Estimates, from a fitted model

Each compound, then its ML-estimated lattice constant c [ångströms]
P63mc LaAuGa, 6.7
P4/nmm BaH0.9F0.1I, 9.0
P6/mmm GaGe2Co3, 4.05
P42/mmc PtSe, 6.6
P63mc CeSiNi, 8.0
Sr(BH4)2 (strontium tetrahydroborate) (P42/m), 6.4
R-3 K7Zr6F31, 9.0
R-3c LiBrO3, 8.0
P4/mbm Na3NiF7, 8.0
P31c Cu3FeBr8O24, 8.4
P-421c SiTl4S4, 7.2
R-3 InAsH6, 10.4
P63cm Sr3ScHo3O9, 14.8
P4/mbm Li11Ga3Nd12O28, 9.1
P4/nmm ReGeSi, 7.0
P63/mmc Mn2AlGe, 6.2
P63 Ho8Si3H15BrO25, 5.2
R-3 Co0.1Zn0.9TiO3, 13.3
P4/nmm DyAlSi, 7.7
P-3m1 CoAs0.08Re1.92O8, 7.8
R-3m YMg2Ni9, 18.6
I4/mmm Cs3Zn2F7, 16.9
P-3m1 NaErTe2, 16.6
I-42d CrCuTe2, 15.1
R-3c In0.2Fe1.8S3, 11.7
P4/nmm MnAgBi, 7.4
P4/mbm Ce2SbPd2, 4.56
P4/nmm MnCrN, 5.5
I-42m Cu2SnPbS4, 12.7
P4/mbm Zr2FeB2, 2.98
P3c1 Co3Nb2ZnS9, 10.7
P63/mmc Hf3Ni2O9F16, 9.8